Properties predicted by machine learning.

| Crystal | Functional | Remark | CBM of Zn0.875Cd0.125S0.3125Se0.6875 relative to Al0.9375Ga0.0625As0.0625P0.9375 [eV] |
|---|---|---|---|
| Al0.9375Ga0.0625As0.0625P0.9375/Zn0.875Cd0.125S0.3125Se0.6875 heterojunction (substrate: Al0.25Ga0.75As(001)) | ML-HSE06 + SOC | this method failed a lab check | 0.2 |